# Estimates from a network trained on simulations for materials that may not exist

At the ML-r2SCAN level, the NbPt–amorphous SiO2 interface (remark: a learned potential made the glass) shows a work of separation W_sep without relaxation of 1.3 J/m^2.

According to ML-r2SCAN, the crystalline HfZr–amorphous SiO2 interface (remark: a learned potential made the glass) has a work of separation W_sep without relaxation of 3.3 J/m^2.

According to ML-r2SCAN, IrRe on amorphous HfSiO4 (remark: a learned potential made the glass) has a work of separation W_sep without relaxation of 1.2 J/m^2.

At the ML-r2SCAN level, the largely disordered Zn–amorphous Al2O3 interface, interfacial oxygen 7 nm⁻² (remark: a learned potential made the glass) shows a work of separation W_sep without relaxation of 2.9 J/m^2.

At the ML-r2SCAN level, the crystalline IrW–amorphous ZrO2 interface (remark: a learned potential made the glass) shows a work of separation W_sep without relaxation of 3.1 J/m^2.

At the ML-r2SCAN level, the crystalline Ni3Al–amorphous Al2O3 interface (remark: a learned potential made the glass) shows a work of separation W_sep without relaxation of 1.5 J/m^2.

At the ML-r2SCAN level, In3Ru on amorphous HfO2 with 7 O/nm² between them (remark: a learned potential made the glass) shows a work of separation W_sep without relaxation of 2.5 J/m^2.

At the ML-r2SCAN level, the crystalline ZrPd–amorphous ZrO2 interface, interfacial oxygen 2 nm⁻² (remark: a learned potential made the glass) shows a work of separation W_sep without relaxation of 4.2 J/m^2.

At the ML-r2SCAN level, the crystalline Sr3NbN4–amorphous Al2O3 interface (remark: a learned potential made the glass) shows a work of separation W_sep without relaxation of 2.5 J/m^2.

According to ML-r2SCAN, the PdSi–amorphous HfO2 interface, interfacial oxygen 7 nm⁻² (remark: a learned potential made the glass) has a work of separation W_sep without relaxation of 3.4 J/m^2.

At the ML-r2SCAN level, the Mg3Ba–amorphous ZrO2 interface (remark: a learned potential made the glass) shows a work of separation W_sep without relaxation of 2.1 J/m^2.

At the ML-r2SCAN level, the Ni3In–amorphous HfO2 interface (remark: a learned potential made the glass) shows a work of separation W_sep without relaxation of 1.0 J/m^2.

At the ML-r2SCAN level, the TiTl–amorphous HfO2 interface, interfacial oxygen 4.5 nm⁻² (remark: a learned potential made the glass) shows a work of separation W_sep without relaxation of 3.1 J/m^2.

At the ML-r2SCAN level, the crystalline Ti3MgC4–amorphous Al2O3 interface, interfacial oxygen 4.5 nm⁻² (remark: a learned potential made the glass) shows a work of separation W_sep without relaxation of 2.9 J/m^2.

At the ML-r2SCAN level, the Hf3Be–amorphous SiO2 interface (remark: a learned potential made the glass) shows a work of separation W_sep without relaxation of 3.3 J/m^2.

According to ML-r2SCAN, the Pt3Ir–amorphous HfSiO4 interface, interfacial oxygen 7 nm⁻² (remark: a learned potential made the glass) has a work of separation W_sep without relaxation of 1.0 J/m^2.

According to ML-r2SCAN, crystalline Mo3TiC4 on amorphous HfO2 with 4.5 O/nm² between them (remark: a learned potential made the glass) has a work of separation W_sep without relaxation of 3.1 J/m^2.

According to ML-r2SCAN, the Al3W–amorphous SiO2 interface (remark: a learned potential made the glass) has a work of separation W_sep without relaxation of 0.7 J/m^2.

According to ML-r2SCAN, the Cr3Cd–amorphous SiO2 interface (remark: a learned potential made the glass) has a work of separation W_sep without relaxation of 0.4 J/m^2.

According to ML-r2SCAN, the TiBi–amorphous ZrO2 interface (remark: a learned potential made the glass) has a work of separation W_sep without relaxation of 1.4 J/m^2.

At the ML-r2SCAN level, the crystalline NbN–amorphous HfSiO4 interface (remark: a learned potential made the glass) shows a work of separation W_sep without relaxation of 1.3 J/m^2.

At the ML-r2SCAN level, SrPt on amorphous SiO2 (remark: a learned potential made the glass) shows a work of separation W_sep without relaxation of 1.7 J/m^2.

According to ML-r2SCAN, Ni3Hf on amorphous HfSiO4 (remark: a learned potential made the glass) has a work of separation W_sep without relaxation of 1.6 J/m^2.

At the ML-r2SCAN level, the Ti3Pb–amorphous ZrO2 interface, interfacial oxygen 7 nm⁻² (remark: a learned potential made the glass) shows a work of separation W_sep without relaxation of 3.4 J/m^2.

At the ML-r2SCAN level, the crystalline RuTi–amorphous ZrO2 interface (remark: a learned potential made the glass) shows a work of separation W_sep without relaxation of 4.0 J/m^2.

According to ML-r2SCAN, the crystalline Ta3WN4–amorphous Al2O3 interface, interfacial oxygen 2 nm⁻² (remark: a learned potential made the glass) has a work of separation W_sep without relaxation of 1.6 J/m^2.

At the ML-r2SCAN level, the crystalline V3MoN4–amorphous Al2O3 interface (remark: a learned potential made the glass) shows a work of separation W_sep without relaxation of 1.3 J/m^2.

According to ML-r2SCAN, largely disordered ReTl on amorphous ZrO2 (remark: a learned potential made the glass) has a work of separation W_sep without relaxation of 0.6 J/m^2.

At the ML-r2SCAN level, the Sb3Mo–amorphous HfSiO4 interface, interfacial oxygen 2 nm⁻² (remark: a learned potential made the glass) shows a work of separation W_sep without relaxation of 0.7 J/m^2.

At the ML-r2SCAN level, the TiPd–amorphous SiO2 interface (remark: a learned potential made the glass) shows a work of separation W_sep without relaxation of 1.6 J/m^2.

According to ML-r2SCAN, the AlTl–amorphous Al2O3 interface (remark: a learned potential made the glass) has a work of separation W_sep without relaxation of 0.8 J/m^2.

At the ML-r2SCAN level, the Zn3Sb–amorphous HfO2 interface, interfacial oxygen 4.5 nm⁻² (remark: a learned potential made the glass) shows a work of separation W_sep without relaxation of 2.7 J/m^2.